1. Pt$_{3}$Sn–BP(110) interface: ML-r2SCAN with HSE06 band edges (remark: this method failed a lab check) electron barrier height 1.20 eV
2. RhGa–Si(110) interface: ML-r2SCAN with HSE06 band edges (remark: this method failed a lab check) electron barrier height 0.62 eV